Neural-network predictions for real and hypothetical materials (not calculations).

Crystal  Space group  System  Method  Remark  Result
tetragonal Sr2HCuO4  P4/mmm  -  ML-r2SCAN  -  zero-point energy correction 78 meV atom⁻¹
tetragonal Ra2MgGeTe4  I-42m  H_i center, defect formation energy minimized over growth conditions  ML-r2SCAN+rVV10 with HSE06 band edges  further charges may be stable  formation energy at the VBM for charge state -1 2.36 eV
rhombohedral HgPdP2O7  R3m  -  ML-r2SCAN  -  electron-polaron binding energy Eb 162 meV
monoclinic AgAu3Cu6  P2_1/m  -  ML-r2SCAN  -  plasma frequency along the direction where it is lowest 6.84 eV
film of fcc Au(111) on tetragonal TeO2(101)  -  -  ML-r2SCAN+rVV10 with HSE06 band edges  this method failed a lab check  p-SBH 2.38 eV
hexagonal ErPt3B2  P6/mmm  -  ML-r2SCAN  -  imaginary part of the interband dielectric function at 2 eV 12.3
orthorhombic La2PtZn3  Pmm2  -  ML-r2SCAN  -  average volume per atom 22.8 Å3/atom
tetragonal Hf4O5N2  I4cm  -  ML-r2SCAN  -  wavenumber of the highest-lying longitudinal polar phonon 804 cm⁻¹
TaAu14Sb  P4/mmm  -  ML-r2SCAN  -  maximum plasma energy ħω_p 4.86 eV
amorphous As13P24S18Te45  -  -  ML-r2SCAN+rVV10  a learned potential made the glass  mean bond length 2.484 Å
orthorhombic C9H19AlN2  Pmmn  -  ML-r2SCAN+rVV10 shifted to the HSE06 gap  -  refractive index at a wavelength of 589 nm 1.69
trigonal K20InGa3Se16  P-3m1  -  ML-r2SCAN+rVV10  -  net magnetic moment μ 0.000 μB per atom
triclinic C18H16N2O4  P-1  -  ML-r2SCAN+rVV10 shifted to the HSE06 gap  -  photon energy at which the direct absorption coefficient reaches 1 μm⁻¹ 3.59 eV
monoclinic Y9Sc2Al5N16  C2/c  (110) facet, from the bulk band edges  ML-r2SCAN  -  EA 1.75 eV
tetragonal BaPt2InGa  P4/nmm  -  ML-r2SCAN  -  density of states at the Fermi energy 0.529 per eV per atom
YIr6Al12  R-3m  -  ML-r2SCAN  -  intensity reflection coefficient at 650 nm 40.6 %